Machine-learning estimates, not calculations

| compound | space group | case | theory | result |
|---|---|---|---|---|
| HfZrO4 | Pc | Be occupying one Zr site in the first coordination shell of Y on the Hf sublattice, an ordered alloy | ML-predicted HSE06 | binding energy of the pair in charge state -3 -0.03 eV |
| monoclinic HfO2 | - | complex of a Cd_Hf substitution and a N_i interstitial | ML-HSE06 | neutral-state association energy 4.09 eV |
| 4H-SiC | - | Ti_Si-C_i pair | surrogate HSE06 | reaction energy gain for Ti_Si(0) + C_i(+1) → Ti_Si–C_i(+1) 0.96 eV |
| alpha-quartz SiO2 | P3221 | nearest-neighbour pair of I on the O sublattice and a single P atom replacing Si | ML-predicted HSE06 | equilibrium binding energy at the conduction band's bottom 1.66 eV |